A fitted model's guesses (not first-principles results):

* amorphous Li61Ga39 oxynitride with 17% N: ML-r2SCAN+rVV10 (remark: a learned potential made the glass) Young's modulus E 91 GPa
* amorphous Ge53Zn24Si23 oxide: ML-r2SCAN+rVV10 (remark: a learned potential made the glass) Young's modulus E 58 GPa
* glassy ZrP (atomic ratio Zr:P = 37:63, density 2.150 g/cm³): ML-r2SCAN+rVV10 (remark: a learned potential made the glass) Young's modulus E 105 GPa
* amorphous C73Ta15Hf12 at 2.051 g/cm³: ML-r2SCAN+rVV10 (remark: a learned potential made the glass) Young's modulus E 181 GPa
* amorphous Ge73Co21Al6 oxide: ML-r2SCAN+rVV10 (remark: a learned potential made the glass) Young's modulus E 52.4 GPa
* glassy Hf–Mg–Sr–O–N (26.8 at.% Hf, 10.9 at.% Mg, 1.2 at.% Sr, 52 at.% O and 9.2 at.% N): ML-r2SCAN+rVV10 (remark: a learned potential made the glass) Young's modulus E 144 GPa
* glassy Zn–In–Ge–O (15.5 at.% Zn, 13.9 at.% In, 11.4 at.% Ge and 59.2 at.% O): ML-r2SCAN+rVV10 (remark: a learned potential made the glass) Young's modulus E 91 GPa
* glassy Si–B–Al–Ca–O (27.2 at.% Si, 3.8 at.% B, 2.1 at.% Al, 1.7 at.% Ca and 65.1 at.% O): ML-r2SCAN+rVV10 (remark: a learned potential made the glass) Young's modulus E 61 GPa
* glassy SnBH (atomic ratio Sn:B:H = 22:63:15, density 1.892 g/cm³): ML-r2SCAN+rVV10 (remark: a learned potential made the glass) Young's modulus E 96 GPa
* amorphous Y28In29Se43: ML-r2SCAN+rVV10 (remark: a learned potential made the glass) Young's modulus E 44.8 GPa
* amorphous Si92Sc8 oxide: ML-r2SCAN+rVV10 (remark: a learned potential made the glass) Young's modulus E 67 GPa
* glassy Sn–B–Na–O (22.6 at.% Sn, 10.4 at.% B, 4.1 at.% Na and 62.9 at.% O): ML-r2SCAN+rVV10 (remark: a learned potential made the glass) Young's modulus E 95 GPa
* glassy GaCH (atomic ratio Ga:C:H = 24:47:29, density 1.965 g/cm³): ML-r2SCAN+rVV10 (remark: a learned potential made the glass) Young's modulus E 117 GPa
* glassy In–Ti–Zn–Zr–O (24 at.% In, 7 at.% Ti, 4.3 at.% Zn, 3.5 at.% Zr and 61.2 at.% O): ML-r2SCAN+rVV10 (remark: a learned potential made the glass) Young's modulus E 110 GPa
* glassy FeBP (atomic ratio Fe:B:P = 59:19:22): ML-DFT-r2SCAN (remark: a learned potential made the glass; the modulus is about 15% above a fully relaxed glass's) Young's modulus E 170 GPa
* glassy Bi24.8B15.2O60: ML-r2SCAN+rVV10 (remark: a learned potential made the glass) Young's modulus E 46.9 GPa
* amorphous Ag8S85Se7: ML-r2SCAN+rVV10 (remark: a learned potential made the glass) Young's modulus E 14.9 GPa
* glassy Al–Y–Hf–O (20.1 at.% Al, 12 at.% Y, 6.6 at.% Hf and 61.3 at.% O): ML-r2SCAN+rVV10 (remark: a learned potential made the glass) Young's modulus E 133 GPa
* glassy Zr–Ta–Nb–O (18.1 at.% Zr, 10.6 at.% Ta, 2.5 at.% Nb and 68.8 at.% O): ML-r2SCAN+rVV10 (remark: a learned potential made the glass) Young's modulus E 117 GPa
* glassy SiNO (atomic ratio Si:N:O = 77:19:4, density 2.475 g/cm³): ML-r2SCAN+rVV10 (remark: a learned potential made the glass) Young's modulus E 133 GPa
* glassy GaTeS (atomic ratio Ga:Te:S = 4:73:23): ML-r2SCAN+rVV10 (remark: a learned potential made the glass) Young's modulus E 19.2 GPa
* amorphous Zn52In34Y14 oxide: ML-r2SCAN+rVV10 (remark: a learned potential made the glass) Young's modulus E 100 GPa
* glassy PSe (atomic ratio P:Se = 53:47): ML-r2SCAN+rVV10 (remark: a learned potential made the glass) Young's modulus E 16.3 GPa
* amorphous Si73Ge14P13 oxide: ML-r2SCAN+rVV10 (remark: a learned potential made the glass) Young's modulus E 61 GPa